Calculated results with some random noise added

formula	case	theory	fixed-charge binding energy for F_O(+1) + Ti_Hf(-2) → F_O–Ti_Hf(-1) [eV]
monoclinic HfO2	F on O's site next to Ti on Hf's site	approximate HSE06	0.59